Output of a DFT surrogate for known or invented materials:

formula & space group & case & method & remark & result \\
\hline
Mn₃AlTe₆ & Pm, monoclinic & - & ML-r2SCAN+rVV10 & without LO-TO splitting & highest phonon wavenumber at q = 0 (without LO–TO splitting) 319 cm⁻¹ \\
Ti₂Ni₂InBi & R3m, rhombohedral & - & ML-r2SCANh & without LO-TO splitting & highest phonon wavenumber at q = 0 (without LO–TO splitting) 260 cm⁻¹ \\
V₄Ni₂N & Fd-3m, cubic & - & ML-r²SCAN & - & plasma energy 1.79 eV \\
CaY₃InSeO₁₀ & P2₁/c, monoclinic & - & ML-r²SCAN & - & static dielectric constant ε0 17.9 \\
amorphous Hf₀.₉₁W₀.₀₉O₂.₀₉ & - & - & ML-r2SCAN+rVV10 & a learned potential made the glass & E 131 GPa \\
Ti₁₁Mg₄Ga₉ & P4/mbm, tetragonal & (221) face & ML-r²SCAN & - & surface formation energy 1.63 J/m² \\
amorphous Ge₀.₅Zn₀.₃₇Sn₀.₁₃O₁.₆₃ & - & - & ML-r2SCAN+rVV10 & a learned potential made the glass & mass density (ρ) 5.05 g/cm³ \\
Ag₁₆ScB₁₅S₃₂ & I-4, tetragonal & - & ML-r2SCANh & - & E_form -0.42 eV per atom \\